Estimated by a model fitted to DFT

{"compound": "hexagonal Zn(10-10)/β-Mg2V2O7(010) interface", "method": "ML-predicted r²SCAN+rVV10", "remark": "this method failed a lab check: work of separation", "work of separation (WoS) [J/m2]": 0.47}
{"compound": "tetragonal NbTe4(100)/α-ThSiO4(100) interface", "method": "ML-predicted r²SCAN+rVV10", "remark": "this method failed a lab check: work of separation", "work of separation (WoS) [J/m2]": 0.54}
{"compound": "CsCl-type PrHg(111)/tetragonal K2MgH4(001) interface", "method": "ML-predicted r²SCAN+rVV10", "remark": "this method failed a lab check: work of separation", "work of separation (WoS) [J/m2]": 0.52}
{"compound": "orthorhombic Pd3Te2(010)/rock-salt HoN(100) interface", "method": "ML-predicted r²SCAN+rVV10", "remark": "this method failed a lab check: work of separation", "work of separation (WoS) [J/m2]": 1.7}
{"compound": "Fm-3m Ag(100) on R-3m Pt3Te4(0001)", "method": "ML-predicted r²SCAN+rVV10", "work of separation (WoS) [J/m2]": 1.15}
{"compound": "Fm-3m Ni(100) on P63/mmc Co(10-10)", "method": "ML-predicted r²SCAN+rVV10", "work of separation (WoS) [J/m2]": 4.5}
{"compound": "zinc-blende AlSb(110)/anti-Ruddlesden-Popper Ca4P2O(001) interface", "method": "ML-predicted r²SCAN+rVV10", "work of separation (WoS) [J/m2]": 0.65}
{"compound": "monoclinic NbSb2(20-1)/cubic TmAu(110) interface", "method": "ML-predicted r²SCAN+rVV10", "work of separation (WoS) [J/m2]": 2.03}